Surrogate-model predictions

| Compound | Space group | System | Theory | Result |
|---|---|---|---|---|
| SiC | P63mc | barium migration by the vacancy mechanism, 4H, on Si's site, paired with a vacancy of Si, charge +2 | surrogate r2SCAN | migration energy 5.15 eV |
| GeO2 | P3121 | Mo atom at an interstitial site [0], α-quartz | estimated HSE06 | kinetic barrier to long-range diffusion 1.46 eV |
| ZnS | - | +1 state of vacancy-mediated As_S (V_S partner), zinc-blende | estimated HSE06 | migration barrier 1.89 eV |